Learned estimates of DFT results for materials that may not exist (not simulated directly).

ML-r2SCAN run on rhombohedral Y₁₀Sn₃S₂₁ (space group R3m, No. 160), temperature: 300 finished: lattice contribution to the thermal conductivity at 300 K (directional average, single isotope per element, r2SCAN + BTE) = 1.7 W m⁻¹ K⁻¹
ML-r2SCAN run on rhombohedral RbLi₂GaCu₂O₅ (space group R3̄m, No. 166) finished: lattice contribution to the thermal conductivity at 300 K (directional average, single isotope per element, r2SCAN + BTE) = 8 W m⁻¹ K⁻¹
ML-r2SCAN run on triclinic Dy₂CuGe₄S₁₂ (space group P1̄, No. 2), at T = 300 K finished: phonon thermal conductivity of the isotopically pure crystal = 1.3 W m⁻¹ K⁻¹
ML-r2SCAN run on triclinic Li₂Be₁₁N₈ (space group P1̄, No. 2), at T = 300 K finished: phonon thermal conductivity of the isotopically pure crystal = 14 W m⁻¹ K⁻¹
ML-r²SCAN+rVV10 run on monoclinic Ba₂ZnS₃ (space group P2₁/c, No. 14), at T = 300 K finished: phonon thermal conductivity of the isotopically pure crystal = 1.3 W m⁻¹ K⁻¹
ML-r²SCAN+rVV10 run on orthorhombic CsAgZnSe₂ (space group Cmme, No. 67) finished: lattice contribution to the thermal conductivity at 300 K (directional average, single isotope per element, r2SCAN + BTE) = 0.7 W m⁻¹ K⁻¹
ML-r2SCAN run on BaMn2As2 (space group P-3m1), at 300 K finished: phonon thermal conductivity of the isotopically pure crystal = 6 W m⁻¹ K⁻¹
ML-r2SCAN run on orthorhombic K₂SrTiO₄ (space group Pmn2₁, No. 31), temperature: 300 finished: lattice contribution to the thermal conductivity at 300 K (directional average, single isotope per element, r2SCAN + BTE) = 1.9 W m⁻¹ K⁻¹
ML-r2SCAN run on rhombohedral Mn₂Hg₈Te₅Se₅ (space group R3̄c, No. 167), at T = 300 K finished: phonon thermal conductivity of the isotopically pure crystal = 0.4 W m⁻¹ K⁻¹
ML-r²SCAN+rVV10 run on Ba3Ca5Te8 (space group R-3m), at 300 K finished: phonon thermal conductivity of the isotopically pure crystal = 4 W m⁻¹ K⁻¹
ML-r2SCAN run on orthorhombic GeSb₂ (space group Pna2₁, No. 33), temperature: 300 finished: lattice contribution to the thermal conductivity at 300 K (directional average, single isotope per element, r2SCAN + BTE) = 4 W m⁻¹ K⁻¹
ML-r2SCAN run on cubic SnCN (space group Pa3̄, No. 205), at T = 300 K finished: phonon thermal conductivity of the isotopically pure crystal = 2.7 W m⁻¹ K⁻¹